Estimates, from a fitted model

For each compound: ML-estimated band gap [eV]; ML-estimated H_V [HV]
Rb₂PdN₂ is 1.26, 228
Ba₃V₂(TeO₄)₄ is 3.05, 349
Na2Mg3Fe3S7 is 1.59, 231
RbGa₀.₀₆In₀.₉₄Sb₄ is 0.51, 171
SmCsHgS3 is 3.04, 155
LiBiSe₂ is 0.21, 100
CoSbSe₃ is 0.82, 210
ErCl3.9Br0.1 (C2/m) is 4.56, 91